Ba$_{2}$TiPoO$_{6}$ (space group No. 225) by ML-r2SCAN meta-GGA → optical permittivity ε$_{opt}$ 6.1
K3Gd3S4O2 (space group R-3m) by ML-HSE06 hybrid DFT → optical permittivity ε$_{opt}$ 4.1
Li$_{2}$U$_{2}$SiO$_{8}$F$_{2}$ (space group No. 141) by ML-r2SCAN meta-GGA → optical permittivity ε$_{opt}$ 3.2
NaCa$_{3}$SbO$_{6}$ (space group No. 66) by ML-HSE06 hybrid DFT → optical permittivity ε$_{opt}$ 3.2
CeLa$_{3}$(CoO$_{3}$)$_{4}$ (space group No. 155) by ML-HSE06 hybrid DFT → optical permittivity ε$_{opt}$ 6.8
Mg$_{2}$Sc$_{3}$CrS$_{8}$ (space group No. 166) by ML-r2SCAN and r2SCAN+rVV10 → optical permittivity ε$_{opt}$ 6.1
SrFe2Si2SnO10 (space group C2) by ML-HSE06 hybrid DFT → optical permittivity ε$_{opt}$ 3.5
Na$_{2}$SnGe$_{7}$Sb$_{2}$Te$_{12}$ (space group No. 8) by ML-r2SCAN meta-GGA → electronic part of the relative permittivity at the r²SCAN level 27